Estimates from a network trained on simulations for materials that may not exist:

formula; space group; method; elastic constant C12 [GPa]
Zr2BiSb; P63/mmc; ML-r2SCAN; 68
tetragonal AlMg3Ag4; P4/mmm, No. 123; ML-r2SCAN; 52